# A fitted model's guesses for materials that may not exist (not first-principles results)

[ML-LDA] ordered Al0.125In0.875 (I4/mmm): predicted E_gap = 0.00 eV
[ML-HSE06] CsLa2Ta5N8O4 (P-3m1): predicted E_gap = 2.06 eV
[ML-r2SCAN with hybrid band edges] amorphous Ce0.9Er0.1O1.67N0.19 in contact with GaN (remark: a learned potential made the glass; this method failed a lab check; 4f levels left out): electron tunneling barrier = 0.59 eV
[ML-r2SCAN+rVV10 with HSE06 band edges] monoclinic Al2O3(100)/rhombohedral Al2O3(0001) stack, lattice match 2: barrier height for holes going from the film to the substrate = -0.06 eV
[ML-r2SCAN] Cd2V2O7 (C2/m): lattice contribution to the thermal conductivity at 300 K (directional average, single isotope per element, r2SCAN + BTE) = 2.53 W/m-K
[ML-r2SCAN+D3] melt-quenched amorphous Se0.56Ge0.32Si0.12 (remark: a learned potential made the glass): predicted bandgap without tail states = 1.75 eV
[ML-r2SCAN] Ca7Cd(O2)8 (P1): effective mass of a hole (m*h) = 5.7 m_0
[ML-r2SCAN] amorphous HfO2–Mo3Al interface (remark: a learned potential made the glass; this method failed a lab check): metal gate effective work function = 3.76 eV